- La4PdCa8 (Pmm2): ML-DFT-r2SCAN C13 12 GPa
- Al$_3$V$_3$Co$_4$Pt$_2$ (R$\bar{3}$m): ML-DFT-r2SCAN C13 124 GPa